Approximate values from a learned model for materials that may not exist.

We ran ML-r2SCAN+rVV10 on a trigonal MgBr₂ (0001)/stannite Cu₂CdSnTe₄ (101) stack (remark: this method failed a lab check) and found that its work of separation is 0.16 J/m².

When an orthorhombic Co₂Si (001)/fcc Au (111) stack, coincidence cell 2 is calculated with ML-r2SCAN+rVV10 (remark: this method failed a lab check), the work of separation is 2.81 J/m².

When a monoclinic Pt₅Se₄ (001)/tetragonal BiOBr (001) stack is calculated with ML-r2SCAN+rVV10 (remark: this method failed a lab check), the work of separation is 0.29 J/m².

We ran ML-r2SCAN+rVV10 on an orthorhombic Sr₃GeO (100)/cubic GaSb (110) stack (remark: this method failed a lab check) and found that its work of separation is 1.20 J/m².

We ran ML-r2SCAN+rVV10 on a tetragonal BaSe₃ (001)/tetragonal HfO₂ (001) stack (remark: this method failed a lab check) and found that its work of separation is 0.54 J/m².

When a TiO₂ (112) (I4₁/amd)/cubic InP (111)B stack is calculated with ML-r2SCAN+rVV10 (remark: this method failed a lab check), the work of separation is 0.70 J/m².

We ran ML-r2SCAN+rVV10 on a cubic TmMg (110)/tetragonal Ca₂ZnN₂ (001) stack (remark: this method failed a lab check) and found that its work of separation is 1.60 J/m².

We ran ML-r2SCAN+rVV10 on Fm-3m Cs2ZrCl6(110) on P63/mmc Cd(0001) (remark: this method failed a lab check) and found that its work of separation is 0.27 J/m².

We ran ML-r2SCAN+rVV10 on I4/mmm Ba2SnO4(001) on Pm-3m SrMnO3(100) (remark: this method failed a lab check) and found that its work of separation is 2.76 J/m².

When a hexagonal Ru (0001)/hexagonal InN (10-10) stack is calculated with ML-r2SCAN+rVV10 (remark: this method failed a lab check), the work of separation is 2.76 J/m².

We ran ML-r2SCAN+rVV10 on a cubic RuAl (100)/orthorhombic Sb₂Se₃ (100) stack (remark: this method failed a lab check) and found that its work of separation is 3.35 J/m².

We ran ML-r2SCAN+rVV10 on a trigonal BaSb₂O₆ (10-12)/trigonal HfSe₂ (0001) stack (remark: this method failed a lab check) and found that its work of separation is 0.29 J/m².

When a hcp Os (10-10)/rhombohedral InGaZnO₄ (11-20) stack is calculated with ML-r2SCAN+rVV10 (remark: this method failed a lab check), the work of separation is 2.08 J/m².

We ran ML-r2SCAN+rVV10 on a fcc Pt (100)/tetragonal ZnSnAs₂ (101) stack (remark: this method failed a lab check) and found that its work of separation is 2.90 J/m².

When Fm-3m Na2S(111) on P2/c InNbO4(010) is calculated with ML-r2SCAN+rVV10 (remark: this method failed a lab check), the work of separation is 0.70 J/m².

We ran ML-r2SCAN+rVV10 on P-6m2 NbN(10-10) on P-3m1 HfSe2(0001) (remark: this method failed a lab check) and found that its work of separation is 0.33 J/m².

When a delafossite PtCoO₂ (01-12)/trigonal SnS₂ (0001) stack is calculated with ML-r2SCAN+rVV10 (remark: this method failed a lab check), the work of separation is 0.63 J/m².

When a hexagonal C (0001)/mullite-type Bi₂Al₄O₉ (100) stack is calculated with ML-r2SCAN+rVV10 (remark: this method failed a lab check), the work of separation is 0.16 J/m².

When a hexagonal CdS (10-10)/trigonal Nd₂O₂S (0001) stack is calculated with ML-r2SCAN+rVV10 (remark: this method failed a lab check), the work of separation is 0.63 J/m².

When a trigonal GaPO₄ (0001)/tetragonal Ca₂ZnN₂ (001) stack is calculated with ML-r2SCAN+rVV10 (remark: this method failed a lab check), the work of separation is 2.34 J/m².

We ran ML-r2SCAN+rVV10 on a fcc Cu (111)/tetragonal CdZnTe₂ (100) [zincblende (110)] stack, coincidence cell 3 (remark: this method failed a lab check) and found that its work of separation is 1.21 J/m².

We ran ML-r2SCAN+rVV10 on a CsCl-type TmTl (110)/cuprite Cu₂O (110) stack (remark: this method failed a lab check) and found that its work of separation is 3.45 J/m².

When a cubic SrTiO₃ (110)/tetragonal Ca₂ZnN₂ (001) stack, coincidence cell 2 is calculated with ML-r2SCAN+rVV10 (remark: this method failed a lab check), the work of separation is 0.74 J/m².

We ran ML-r2SCAN+rVV10 on a tetragonal TlAlF₄ (001)/tetragonal SrNb₄O₆ (001) stack, coincidence cell 2 (remark: this method failed a lab check) and found that its work of separation is 0.71 J/m².